Estimated by a model fitted to DFT

Formula, Theory, Remark, Ideal work of separation [J/m2]
film of Ti5Te4(100) [I4/m] on ScAs(100) [Fm-3m], surrogate r2SCAN+rVV10, -, 0.5
film of Y2C3(100) [I-43d] on GeTe(100) [Fm-3m], surrogate r2SCAN+rVV10, this method failed a lab check: work of separation, 1.6
film of SrCN2(01-12) [R-3m] on ZnAs(010) [Pbca], surrogate r2SCAN+rVV10, -, 0.7
R3m MoS2(0001) on F-43m AlP(100), surrogate r2SCAN+rVV10, -, 0.3
film of Ni2Si(101) [Pnma] on Rh(110) [Fm-3m], surrogate r2SCAN+rVV10, -, 4.5
film of Nb5Si3(101) [I4/mcm] on CuAl2(211) [I4/mcm], surrogate r2SCAN+rVV10, -, 3.3
film of Al(100) [Fm-3m] on TiSe(10-10) [P6_3/mmc], surrogate r2SCAN+rVV10, -, 0.9
Fm-3m InTe(111) on Cmcm NbB(001), surrogate r2SCAN+rVV10, -, 1.7
F-43m BeTe(110) on C2/c Ta2O5(100), surrogate r2SCAN+rVV10, -, 0.6
film of LaMg2(100) [Fd-3m] on InP(110) [F-43m], surrogate r2SCAN+rVV10, this method failed a lab check: work of separation, 2.4
film of VIr3(111) [Pm-3m] on MgSe(100) [Fm-3m], surrogate r2SCAN+rVV10, this method failed a lab check: work of separation, 1.4
film of ZrRh3(111) [Pm-3m] on ZnSnF6(01-12) [R-3], surrogate r2SCAN+rVV10, this method failed a lab check: work of separation, 1
film of MgAg(100) [Pm-3m] on HfTe2(0001) [P-3m1], surrogate r2SCAN+rVV10, -, 0.8
film of CoSn2(101) [I4/mcm] on RbSmSe2(10-11) [R-3m], surrogate r2SCAN+rVV10, this method failed a lab check: work of separation, 0.4
P4/mmm CuAu(101) on P6/mmm SrPd5(10-10), surrogate r2SCAN+rVV10, -, 2.9
film of Pt3Ge(101) [I4/mcm] on TaO2(110) [P4_2/mnm], surrogate r2SCAN+rVV10, -, 1.7